crystal, space group, functional, result
SnBi4Se7, P-3m1, ML-vdW-DF-cx, predicted VBM–CBM gap 0.2 eV
In₃RhLa₃, P6₃/mmc, ML-r2SCAN, Drude plasma frequency 2.3 eV